Rough figures, taken from calculations and perturbed at random.

For the metastable E_c − ε(0/1-) for a nearest-neighbor Y_Al–H_i pair in wurtzite AlN, the approximate HSE06 value is about 3.77 eV.
The approximate HSE06 number for the metastable E_c − ε(0/1-) of a nearest-neighbor V_O–H_i pair in ordered Hf0.5Zr0.5O2 (Pc, no. 7, ordered alloy) (remark: the atom fills the vacancy) is about 0.58 eV.
In this work, the metastable E_c − ε(0/1-) for a nearest-neighbor Al_Ge–N_O pair in argutite (GeO2) at the approximate HSE06 level is 3.9 eV.
For a system consisting of a nearest-neighbor N_O–N_O pair in monoclinic HfO2 (P21/c, no. 14), the approximate HSE06 metastable E_c − ε(1+/0) is about 2.7 eV.
Going by approximate HSE06, the metastable E_c − ε(4+/3+) for a nearest-neighbor Ge_Ga–N_O pair in monoclinic Ga2O3 (remark: the host may rearrange around Ge_Ga–N_O(+3)) should be about 4.0 eV.
